Surrogate-model predictions

1. LiTaO3, Ge interstitial with charge 0, rhombohedral: estimated r2SCAN long-range migration barrier 0.83 eV